# ML estimates (not simulated directly)

When Al_Mg in orthorhombic MgSe2O5 in No. 60 is calculated with ML-HSE06 (remark: further charges may be stable), the (0/+) donor level above the valence band is 2.85 eV.

We ran ML-r²SCAN with HSE06 band edges on F_S in rhombohedral Y9InSi3S21 in No. 146 (remark: further charges may be stable) and found that its (0/+) donor level above the valence band is 2.76 eV.

We ran ML-HSE06 on Bi on Pb's site in CaPbF6 in Fm-3m (remark: further charges may be stable) and found that its (0/+) donor level above the valence band is 2.74 eV.

We ran ML-HSE06 on Si on N's site in C11H11N3 in C2 (remark: further charges may be stable) and found that its (0/+) donor level above the valence band is 0.83 eV.

When F on O's site in BaAu2O4 in I41/a is calculated with ML-r²SCAN with HSE06 band edges (remark: further charges may be stable), the (0/+) donor level above the valence band is 1.80 eV.

When V_Te in monoclinic Tl3Sr2UTe6 in No. 12 is calculated with ML-HSE06 (remark: further charges may be stable), the (0/+) donor level above the valence band is 0.87 eV.

When H_i in orthorhombic BaZrS3 in No. 62 is calculated with ML-DD-RSH-CAM (remark: further charges may be stable), the (0/+) donor level above the valence band is 2.00 eV.

We ran ML-HSE06 on F_Te in tetragonal Cd4TeSeS2 in No. 121 (remark: further charges may be stable) and found that its (0/+) donor level above the valence band is 1.60 eV.

We ran ML-HSE06 on Li_Mg in tetragonal AgMg2InTe4 in No. 121 (remark: further charges may be stable) and found that its (0/+) donor level above the valence band is 0.09 eV.

We ran ML-DD-RSH-CAM on Cr_Nb in orthorhombic Ba2Nb2O7 in No. 36 (remark: further charges may be stable) and found that its (0/+) donor level above the valence band is 1.56 eV.

We ran ML-r²SCAN+rVV10 with HSE06 band edges on Se_Cd in orthorhombic ordered Zn0.25Cd0.75Se in No. 31 (remark: further charges may be stable) and found that its (0/+) donor level above the valence band is 0.45 eV.

We ran ML-r²SCAN with HSE06 band edges on O_N in cubic Si3N4 in No. 227 (remark: further charges may be stable) and found that its (0/+) donor level above the valence band is 4.50 eV.